Values estimated by a neural network for possibly hypothetical materials (not calculations).

compound & theory & mass density [g/cm³] \\
\hline
melt-quenched amorphous Al0.78Si0.18Ta0.04O1.63 & an ML model of a learned potential & 3.1 \\
amorphous Sb23Te5Se63S9 & an ML model of a learned potential & 4.8 \\
melt-quenched amorphous La0.55Si0.28Sc0.17O1.64 & an ML model of a learned potential & 5.0 \\
amorphous Si18As10Te72 & an ML model of a learned potential & 4.9 \\
melt-quenched amorphous AlSiOxNy (Al:Si = 56:44, O:N = 77:23) & an ML model of a learned potential & 2.8 \\
melt-quenched amorphous Ge0.2As0.04Sb0.1Te0.55S0.11 & an ML model of a learned potential & 5.2 \\
melt-quenched amorphous Si0.58La0.42O1.79 & an ML model of a learned potential & 4.2 \\
melt-quenched amorphous Al0.38Si0.33Ta0.29O1.955 & an ML model of a learned potential & 4.0 \\